Machine-learning estimates for materials that may not exist:

orthorhombic neodymium indium oxide Nd3InO6 (No. 36)
functional: ML-r2SCAN meta-GGA
highest longitudinal phonon frequency at gamma: 611 cm-1

monoclinic KMgBO3 (No. 15)
functional: ML-r2SCAN meta-GGA
highest longitudinal phonon frequency at gamma: 1421 cm-1

monoclinic CsGa(CO3)(OH)2 (No. 5)
functional: ML-r2SCAN meta-GGA
highest longitudinal phonon frequency at gamma: 3659 cm-1

orthorhombic silver bismuth platinum sulfide AgBiPtS3 (No. 19)
functional: ML-r2SCAN+rVV10
highest longitudinal phonon frequency at gamma: 364 cm-1

Tb2Cu(MoO4)2(OH)4 (P21/c)
functional: ML-r2SCAN meta-GGA
highest longitudinal phonon frequency at gamma: 3649 cm-1

Ba9Sn5Se3S12 (R3)
functional: ML-r2SCAN+rVV10
highest longitudinal phonon frequency at gamma: 322 cm-1

triclinic TbZr2TaSe4O4 (No. 2)
functional: ML-r2SCAN meta-GGA
highest longitudinal phonon frequency at gamma: 739 cm-1

monoclinic YGa2(VO4)3 (No. 5)
functional: ML-r2SCAN+U
highest longitudinal phonon frequency at gamma: 1016 cm-1

monoclinic Fe3As9O16F4 (No. 15)
functional: ML-r2SCAN meta-GGA
highest longitudinal phonon frequency at gamma: 873 cm-1

Sr2VO4 (I4/mmm)
functional: ML-r2SCAN meta-GGA
highest longitudinal phonon frequency at gamma: 727 cm-1

monoclinic calcium tin selenide Ca5SnSe6 (No. 12)
functional: ML-r2SCAN+rVV10
highest longitudinal phonon frequency at gamma: 260 cm-1

orthorhombic SrScV2OF7 (No. 29)
functional: ML-r2SCAN+U
highest longitudinal phonon frequency at gamma: 658 cm-1